According to ML-HSE06, TlSeF5 (Pnma) has an estimated band gap of 5.87 eV.
At the ML-r2SCAN level, Sb-doped Co at 550 K shows a free energy of segregation to grain boundaries of -0.68 eV.
At the ML-r2SCAN level, V-doped Pd at 900 K shows a free energy of segregation to grain boundaries of -0.07 eV.
According to ML-r2SCAN with hybrid band edges, amorphous Tb0.7Lu0.3O1.5 on GaN (remark: a learned potential made the glass; this method failed a lab check; 4f levels left out) has an electron barrier of 1.26 eV.